Surrogate-model predictions for known or invented materials (not simulated directly):

We ran ML-r2SCAN+rVV10 on orthorhombic SrBi2Ta2O9(110) on top of tetragonal InGaP2(100) [zincblende (110)] (remark: this method failed a lab check) and found that its work of separation is 1.03 J/m². When the neutral magnesium vacancy (VMg) in BaMg(SO4)2 (space group R-3, No. 148) (at the Mg-rich extreme) is calculated with ML-DFT-r2SCAN, the defect formation energy is 11.09 eV.